BC5NTiZr5 [I4/mmm] / ML-DFT (r2SCAN) / elastic constant C12 127 GPa
K4La3S8U [P-1] / ML-DFT (r2SCAN) / conduction-band density-of-states effective mass 1.03 m₀
C6K2N9Na [P63/m] / ML-DFT (r2SCAN) / mn* parallel to the (001) plane 0.85 m₀
Ag3LiO6Pu2 [C2/m] / ML-r2SCAN shifted to the HSE06 gap / ideal PCE at 0.5 μm absorber thickness (direct transitions only) 11.4 %